Machine-learning estimates, not calculations

estimated HSE06 gives Ta replacing Mo neighboring vanadium in an interstitial position in 2H-moly disulfide (P63/mmc) (remark: shallow levels aren't counted) a (+/0) donor level above the valence band of 1.23 eV.
ML-predicted HSE06 gives the (Hf_Si + S_Si) complex in c-elemental silicon (remark: shallow levels aren't counted) a (+/0) donor level above the valence band of 0.7 eV.
ML-estimated HSE06 predicts that the (Ti_Hf + Zn_Hf) complex in hafnium zirconate (Pc) (chemically ordered alloy) (remark: shallow levels aren't counted) has a (3+/2+) triple donor level above the valence band of 0.33 eV.
surrogate HSE06 predicts that the (Be_i + Li_i) complex in cubic diamond (carbon) (remark: shallow levels aren't counted) has a (+/0) donor level above the valence band of 4.08 eV.
surrogate HSE06 predicts that the (F_i + H_i) complex in zinc-blende ZnTe (remark: shallow levels aren't counted) has a (0/2-) transition level above the valence band of 1.67 eV.
ML-estimated HSE06 gives the (Ga_Si + Ge_C) complex in 4H-carborundum (remark: shallow levels aren't counted) a (0/-) acceptor level above the valence band of 1.28 eV.
estimated HSE06 gives the (Ag_Hf + Br_O) complex in ferroelectric orthorhombic hafnium(IV) oxide (remark: shallow levels aren't counted) a (2+/+) double donor level above the valence band of 0.82 eV.
ML-estimated HSE06 predicts that the (C_Ce + Mn_i) complex in ceria (ceric oxide) (Fm-3m) (remark: shallow levels aren't counted) has a (+/-) transition level above the valence band of 2.65 eV.
ML-HSE06 gives Bi on Si's site next to P on Ge's site in zinc-blende SiGe (F-43m) (an ordered alloy) (remark: shallow levels aren't counted) a (2+/0) transition level above the valence band of 0.43 eV.
estimated HSE06 gives the (La_Sc + S_O) complex in cubic scandium sesquioxide (remark: shallow levels aren't counted) a (0/-) acceptor level above the valence band of 5.5 eV.
surrogate HSE06 predicts that the (Be_Si + Be_i) complex in alpha-quartz silicon(IV) oxide (P3221) (remark: shallow levels aren't counted) has a (-/2-) double acceptor level above the valence band of 6.82 eV.
ML-estimated HSE06 gives the (Fe_Al + Va_N) complex in wurtzite aluminium nitride (P63mc) (remark: shallow levels aren't counted) a (0/-) acceptor level above the valence band of 4.22 eV.
ML-HSE06 predicts that the (Mn_Hf + P_Si) complex in hafnium(IV) silicate (I41/amd) (remark: shallow levels aren't counted) has a (-/3-) transition level above the valence band of 6.19 eV.
ML-predicted HSE06 predicts that the (C_O + Na_i) complex in c-diindium trioxide (remark: shallow levels aren't counted) has a (+/0) donor level above the valence band of 2.55 eV.
surrogate HSE06 gives F on N's site next to Y on Ga's site in wurtzite GaN (P63mc) (remark: shallow levels aren't counted) a (2+/0) transition level above the valence band of 2.54 eV.
ML-estimated HSE06 gives N on O's site next to interstitial N in wurtzite ZnO (P63mc) (remark: shallow levels aren't counted) a (3+/2+) triple donor level above the valence band of 0.24 eV.
ML-HSE06 predicts that the (Be_Si + Br_O) complex in zircon-type ZrSiO4 (remark: shallow levels aren't counted) has a (0/-) acceptor level above the valence band of 1.67 eV.
estimated HSE06 gives C on O's site next to interstitial Fe in monoclinic ZrO2 (P21/c) (remark: shallow levels aren't counted) a (2+/0) transition level above the valence band of 2.69 eV.
ML-estimated HSE06 predicts that the (Li_Al + N_O) complex in sapphire (aluminum(III) oxide) (remark: shallow levels aren't counted) has a (2+/+) double donor level above the valence band of 1.56 eV.
ML-predicted HSE06 predicts that the (Re_Mg + F_i) complex in periclase (magnesium monoxide) (remark: shallow levels aren't counted) has a (-/2-) double acceptor level above the valence band of 6.33 eV.
ML-HSE06 gives As on La's site next to interstitial Mn in hexagonal La2O3 (P-3m1) (remark: shallow levels aren't counted) a (5+/4+) transition level above the valence band of 1.97 eV.
ML-estimated HSE06 gives the (Ni_i + Sn_i) complex in rutile tin(IV) oxide (remark: shallow levels aren't counted) a (+/0) donor level above the valence band of 2.77 eV.
estimated HSE06 gives the (Al_Sr + P_Sr) complex in tetragonal strontium titanium trioxide (I4/mcm) (remark: shallow levels aren't counted) a (0/-) acceptor level above the valence band of 3.36 eV.
ML-estimated HSE06 gives the (C_P + Mn_i) complex in zinc-blende indium monophosphide (remark: shallow levels aren't counted) a (+/0) donor level above the valence band of 0.85 eV.